These calculated values have been blurred a little, so none is exact

## rhombohedral yttrium oxide fluoride in R-3m, S interstitial migration, q=-2
approximate HSE06 results
remark: In r2SCAN a form with the displaced host atom further from the guest, or the host further rearranged, lies up to 0.2 eV below the lowest compact form
migration energy for two-dimensional diffusion in the (0 0 1) plane: 0.62 eV

## HfO2 in Pca21, Mg migration by the interstitial mechanism, polar orthorhombic, charge +2
approximate r2SCAN results
migration barrier height along [0 0 1]: 2.22 eV

## 4H-carborundum in P6_3mc, Cr interstitial migration, q=+1, unpaired electrons: 1
approximate r2SCAN results
remark: If the spin changes on the way, to 3 unpaired electrons, the barrier in r2SCAN could be as low as 3.01 eV; If the spin changes on the way, to 3 unpaired electrons, the barrier in HSE06 could be as low as 3.01 eV; If the spin changes on the way, to 5 unpaired electrons, the barrier in r2SCAN in the smaller cell could be as low as 3.12 eV
migration energy for two-dimensional diffusion in the (0 0 1) plane: 3.14 eV

## AlN in P63mc, Ga migration by the vacancy mechanism, wurtzite, on Al's site, paired with a vacancy of Al, charge -3
approximate r2SCAN results
migration energy for two-dimensional diffusion in the (0 0 1) plane: 2.13 eV

## gold, N interstitial migration
approximate r2SCAN results
migration barrier in all three dimensions: 0.58 eV

## Al2O3 in C2/m, Ga migration by the vacancy mechanism, θ-phase, on Al's site, paired with a vacancy of Al, charge -3
approximate r2SCAN results
migration barrier height along [0 1 0]: 2.69 eV

## zinc(II) selenide, S interstitial migration, q=0
approximate r2SCAN results
migration barrier in all three dimensions: 0.27 eV